Machine-learning estimates, not calculations

Q: What does estimated r²SCAN+rVV10 give for the Pm-3m TlCl(110)/I-4 BAsO4(100) interface?
A: The W_sep is 0.23 J/m^2.

Q: What does estimated r²SCAN+rVV10 give for the I4/mmm Sr3Ti2O7(001)/P4/nmm WO3(001) interface?
A: The W_sep is 0.47 J/m^2.

Q: What does estimated r²SCAN+rVV10 give for the P63/mmc Hf(10-11)/Pnma PtGe(011) interface?
A: The W_sep is 3.66 J/m^2.

Task: estimate the estimated r²SCAN+rVV10 result for the Pm-3n Nb3Ge(100)/Im-3m Fe(110) interface.
Answer: W_sep 4.14 J/m^2

Task: estimate the estimated r²SCAN+rVV10 result for the Pna21 MgSiN2(010)/Fm-3m Rb2O(111) interface.
Answer: W_sep 0.47 J/m^2

Q: What does estimated r²SCAN+rVV10 give for Pm-3m LaCd(110) on Fm-3m Pt(111)?
A: The W_sep is 4.03 J/m^2.

Q: What does estimated r²SCAN+rVV10 give for the Pnnm In4Te3(010)/Pnma YF3(010) interface?
A: The W_sep is 0.21 J/m^2.

Task: estimate the estimated r²SCAN+rVV10 result for the I41md TaAs(103)/Fm-3m Pt(100) interface.
Answer: W_sep 3.56 J/m^2

Q: What does estimated r²SCAN+rVV10 give for the P63/mmc Ti2GaN(0001)/Fm-3m K2Te(111) interface (remark: this method failed a lab check: work of separation)?
A: The W_sep is 1.02 J/m^2.

Task: estimate the estimated r²SCAN+rVV10 result for Zn(0001) deposited on rhombohedral perovskite-structured LaAlO3(10−14) (remark: this method failed a lab check: a work of adhesion's change between two substrates).
Answer: W_sep 0.81 J/m^2

Task: estimate the estimated r²SCAN+rVV10 result for the I4/mcm V5Si3(100)/P4/mmm CoPt(001) interface.
Answer: W_sep 4.99 J/m^2

Q: What does estimated r²SCAN+rVV10 give for the Fm-3m Co(111)/R-3c IrF3(0001) interface (remark: this method failed a lab check: work of separation)?
A: The W_sep is 2.06 J/m^2.

Q: What does estimated r²SCAN+rVV10 give for the Pnma TiB(001)/Pbam Ru5Si3(010) interface?
A: The W_sep is 4.93 J/m^2.

Task: estimate the estimated r²SCAN+rVV10 result for the C2/m Sr2Ru3O10(10-1)/Pm-3m KZnF3(100) interface (remark: this method failed a lab check: work of separation).
Answer: W_sep 1.07 J/m^2

Q: What does estimated r²SCAN+rVV10 give for the P-6m2 TaN(10-10)/I4/mmm Gd2BiO2(101) interface?
A: The W_sep is 1.12 J/m^2.

Q: What does estimated r²SCAN+rVV10 give for the I41/amd YSi2(103)/Pmn21 Cu2HgSiSe4(010) interface (remark: this method failed a lab check: work of separation)?
A: The W_sep is 0.73 J/m^2.

Q: What does estimated r²SCAN+rVV10 give for the Im-3m Fe(111)/Fm-3m Ag(100) interface?
A: The W_sep is 2.35 J/m^2.

Task: estimate the estimated r²SCAN+rVV10 result for the Cmcm NiB(111)/I-42d CuAlS2(110) interface (remark: this method failed a lab check: work of separation).
Answer: W_sep 1.03 J/m^2

Task: estimate the estimated r²SCAN+rVV10 result for the Fm-3m Au(111)/P-3m1 La2O2Se(0001) interface (remark: this method failed a lab check: work of separation).
Answer: W_sep 0.87 J/m^2

Q: What does estimated r²SCAN+rVV10 give for the Fm-3m HgPo(100)/P6/mmm ThIr5(0001) interface?
A: The W_sep is 2.66 J/m^2.

Task: estimate the estimated r²SCAN+rVV10 result for Pnma PtSi(100) on P63/mmc NiAs(10-10).
Answer: W_sep 1.97 J/m^2

Task: estimate the estimated r²SCAN+rVV10 result for Fm-3m Ir(111) on Cmcm TaB(001).
Answer: W_sep 5.37 J/m^2

Q: What does estimated r²SCAN+rVV10 give for the Pm-3m LuPd(110)/R-3m SrUO4(01-12) interface (remark: this method failed a lab check: work of separation)?
A: The W_sep is 2.38 J/m^2.

Task: estimate the estimated r²SCAN+rVV10 result for the Ccce AuSn4(001)/P42/mnm IrO2(100) interface.
Answer: W_sep 2 J/m^2

Task: estimate the estimated r²SCAN+rVV10 result for the Pmmn Cu3Al(100)/Pnma Ir2Si(010) interface.
Answer: W_sep 3.86 J/m^2

Q: What does estimated r²SCAN+rVV10 give for the Pnnm NiSb2(101)/F-43m CuI(110) interface (remark: this method failed a lab check: work of separation)?
A: The W_sep is 0.6 J/m^2.

Task: estimate the estimated r²SCAN+rVV10 result for the F-43m AlP(100)/P-43m Cu3VS4(100) interface.
Answer: W_sep 1.24 J/m^2

Q: What does estimated r²SCAN+rVV10 give for the Pmmn Ag3Sn(100)/P63/mmc NbSe2(0001) interface?
A: The W_sep is 0.9 J/m^2.

Task: estimate the estimated r²SCAN+rVV10 result for the Cmcm TiSi2(021)/R-3m LaCuO2(01-12) interface (remark: this method failed a lab check: work of separation).
Answer: W_sep 1.44 J/m^2

Task: estimate the estimated r²SCAN+rVV10 result for the Pm-3m AuZn(110)/P4/mmm NbIr(101) interface.
Answer: W_sep 3.21 J/m^2

Task: estimate the estimated r²SCAN+rVV10 result for the Pm-3m PaIr3(111)/I41/amd Sn(110) interface.
Answer: W_sep 2.94 J/m^2

Q: What does estimated r²SCAN+rVV10 give for Pca21 ZrO2(100) on C2221 Y3TaO7(010)?
A: The W_sep is 1.97 J/m^2.